compound & space group & method & hole mass [m_e] \\
\hline
Cd2BiBr & Pna21 & ML-r2SCAN+rVV10 & 0.7 \\
Na2NbI4Br2 & I4/mmm & ML-r2SCAN+rVV10 & 3 \\
tetragonal Mn1 O6 Sc1 W1 & P42nm & ML-r2SCAN+U & 5 \\
rhombohedral S3 Sc1 Y1 & R3c & ML-r2SCAN+rVV10 & 1.0 \\
hexagonal Ca3 O5 Sn1 & P63mc & ML-r2SCAN & 2.4 \\
monoclinic Ca7 Cu1 Ni12 O32 & Cm & ML-r2SCAN+U & 10 \\
orthorhombic As3 Cu2 In2 O15 V1 & Pnma & ML-r2SCAN+rVV10 & 11 \\
monoclinic B1 Er1 O5 Si1 & P21/c & ML-r2SCAN & 5 \\
tetragonal Cu1 Mg14 O16 Y1 & P4/mmm & ML-r2SCAN & 4 \\
monoclinic B4 Li1 O10 Sc1 Sr2 & P21/c & ML-r2SCAN & 8 \\
orthorhombic Ag9 Ga2 P1 S10 & Pmn21 & ML-r2SCAN+rVV10 & 1.7 \\
tetragonal Ca1 Ge4 Mo4 O24 W2 & I-4 & ML-r2SCAN+U & 7 \\